Within ML-r2SCAN meta-GGA, BiGaO2S (P4mm, tetragonal) is found to have a largest thin-film piezoelectric coefficient e_31,f of 1.41 C m⁻².
Tl2MnV2O7 (P-421m) was studied in ML-r2SCAN+U and HSE06, where its largest thin-film piezoelectric coefficient e_31,f equals 0.264 C m⁻².
NiScTeO6 (P42nm) was studied in ML-PBEsol+U, where its largest thin-film piezoelectric coefficient e_31,f equals 0.99 C m⁻².
Gd2Ag2SeS3 (Cm) was studied in ML-r2SCAN meta-GGA, where its largest thin-film piezoelectric coefficient e_31,f equals 0.302 C m⁻².
Within ML-r2SCAN and HSE06, Sm3MnTeS7 (P63) is found to have a largest thin-film piezoelectric coefficient e_31,f of 0.65 C m⁻².
Within ML-r2SCAN meta-GGA, Zn2SnGeAs4 (I-4) is found to have a largest thin-film piezoelectric coefficient e_31,f of 0.127 C m⁻².
Within ML-r2SCAN+U and HSE06, Mg3W2O7 (Cc, monoclinic) is found to have a largest thin-film piezoelectric coefficient e_31,f of 0.72 C m⁻².
Within ML-r2SCAN+U and HSE06, KFe(HPSe3)2 (P6_3mc, hexagonal) is found to have a largest thin-film piezoelectric coefficient e_31,f of 0.141 C m⁻².